1. amorphous Si–Al–O–N (25.9 at.% Si, 15.8 at.% Al, 23.9 at.% O and 34.4 at.% N): ML-r²SCAN+rVV10 (remark: a learned potential made the glass) energy of formation from the elements -1.9 eV atom⁻¹
2. amorphous Al–La–Hf–Mg–O (16 at.% Al, 9.6 at.% La, 7.2 at.% Hf, 7.2 at.% Mg and 60 at.% O): ML-r²SCAN+rVV10 (remark: a learned potential made the glass) energy of formation from the elements -3.4 eV atom⁻¹
3. amorphous ZrBH (atomic ratio Zr:B:H = 62:13:25, 1.936 g/cc): ML-r²SCAN+rVV10 (remark: a learned potential made the glass) energy of formation from the elements -0.3 eV atom⁻¹
4. amorphous SiC:H (33 at.% Si, 29 at.% C and 38 at.% H, 2.087 g/cc): ML-r²SCAN+rVV10 (remark: a learned potential made the glass) energy of formation from the elements 0.0 eV atom⁻¹